## triclinic Ga₃PdRhAu (space group P1̄)
ML-r2SCAN results
B_0: 140 GPa

## monoclinic CoPtGe₂ (space group P2₁/m)
ML-r2SCAN results
B_0: 161 GPa